Neural-network predictions for known or invented materials (not simulated directly):

When KI (100) on top of GaAs (111)A, coincidence cell 3 is calculated with ML-r2SCAN+rVV10 with HSE06 band edges, the valence offset (film less substrate) is -2.06 eV. We ran ML-r2SCAN+rVV10 with HSE06 band edges on Cu2HgGeS4 (110) on top of Cu3NbSe4 (110), coincidence cell 2 and found that its valence offset (film less substrate) is -0.14 eV. We ran ML-r2SCAN+rVV10 with HSE06 band edges on PbBr2 (001) on top of CaF2 (111) and found that its valence offset (film less substrate) is 2.97 eV. We ran ML-r2SCAN+rVV10 with HSE06 band edges on InAs (100) on top of Ta3N5 (110) and found that its valence offset (film less substrate) is 1.61 eV. When tetragonal HfO2 (101) on top of As2Te3 (100) is calculated with ML-r2SCAN+rVV10 with HSE06 band edges, the valence offset (film less substrate) is -2.97 eV. We ran ML-r2SCAN+rVV10 with HSE06 band edges on CdO (100) on top of WS2 (0001) and found that its valence offset (film less substrate) is -0.13 eV. We ran ML-r2SCAN+rVV10 with HSE06 band edges on Pnma LaCrO3(100) on P63/mmc MgMoN2(10-12) and found that its valence offset (film less substrate) is -2.59 eV. We ran ML-r2SCAN+rVV10 with HSE06 band edges on CdZnTe2 (112) [zincblende (110)] on top of cubic ZnS (110) and found that its valence offset (film less substrate) is 1.23 eV.